A fitted model's guesses for possibly hypothetical materials (not simulated directly)

Calculations on monoclinic C12N2Br2F8 in P2_1/c with ML-r2SCAN+SOC yield a valence-band spin-splitting energy of 0.00 meV.

With ML-r2SCAN+SOC, we obtain for Na5MoO4N in Cmcm a valence-band spin-splitting energy of 0.00 meV.

Calculations on monoclinic H10C2N2 in Pc with ML-r2SCAN+SOC yield a valence-band spin-splitting energy of 0.01 meV.

Calculations on Fe2Se3S in Pc with ML-r2SCAN+SOC yield a valence-band spin-splitting energy of 0.48 meV.